bismuth yttrium telluride Bi₃YTe₆ (R3̄, #148) by ML-r2SCAN+rVV10 → F_vib including zero-point energy at 1000 K -571 meV atom⁻¹
lanthanum holmium magnesium fluoride LaHoMgF₈ (P1̄, #2) by ML-DFT-r2SCAN → F_vib including zero-point energy at 1000 K -292 meV atom⁻¹
Sr₄Gd₂TeO₃F₆ (P2₁, #4) by ML-DFT-r2SCAN → F_vib including zero-point energy at 1000 K -344 meV atom⁻¹
palladium hexafluoroantimonate (P1̄, #2) by ML-r2SCAN+rVV10 → F_vib including zero-point energy at 1000 K -283 meV atom⁻¹